Estimated by a model fitted to DFT

{"formula": "gold", "case": "V_Au-mediated Cr_Au diffusion", "xc": "surrogate r2SCAN meta-GGA", "migration barrier [eV]": 0.8}
{"formula": "β-gallia", "case": "migration of the Sb interstitial, charge state +1", "xc": "ML-estimated HSE06 hybrid DFT", "migration barrier [eV]": 0.55}
{"formula": "hexagonal boron nitride", "case": "migration of the Ge interstitial, charge state +1", "xc": "ML-estimated r2SCAN meta-GGA", "migration barrier [eV]": 0.25}
{"formula": "SiC", "sg": "F-43m", "case": "In migration by the interstitial mechanism, 3C, charge +1", "xc": "estimated r2SCAN meta-GGA", "migration barrier [eV]": 2.02}